Estimates, from a fitted model

Table. ML-estimated energy gap [eV].
C₂O₆SrZn is 5.78
Ca₀.₉Sn₀.₁Se is 2.99
Li3Mn6Nb3N10 is 1.43
Cu₁.₈Se₀.₈O₀.₂ is 1.46
Se₅Ta₂Zn is 0.51
KY₀.₉₂Sc₀.₀₈S₂ is 3.87
Cu₃LiMn₂O₆ is 1.04
Hf₀.₉₈Ga₀.₀₂S₂ is 2.01
SbI0.15Br2.85Cl8 is 2.09
Cs₂AgBiBr₂.₄₉I₃.₅₁ is 2.07
HoFe0.71Cr0.29O3 is 1.92
Cd3PS4Br is 2.74
Sb2Se4S is 1.35
As₁.₉₉P₀.₀₁O₃ is 3.94
Li₀.₉Zn₀.₁₇Ge₁.₈₃Ga₀.₁N₃ is 3.67
LiNbO₇Se₂ is 3.80
Ge₀.₉₅Si₀.₀₅ is 0.77
EuCuPSe4 is 1.84
Co₂.₉₄In₀.₀₆O₄ is 1.47
I₂Mo₆O₁₁ is 1.24
InAg₀.₉₄Li₀.₀₆S₂ is 1.96
MgAl₁.₇₅Sc₀.₂₅Se₃S (P1, triclinic) is 3.18
Ca₀.₉Sr₀.₁TiO₃ is 3.32
Al₀.₈₉Fe₀.₁₁O₂H is 3.93
Ga₃Te₁.₁₉Se₁.₈₁ (C2/m, monoclinic) is 1.84
AlAsSe₄ is 1.82
O₇V₃Yb is 1.23
Na₂Rb₂S₄Zr is 3.43
CuPtS₂ is 0.82
Cs₂Gd₂O₉Sb₂ is 3.93
O₄Tl₂Zn₃ is 2.47
Nb2Tl4O5.5S5.5 is 2.20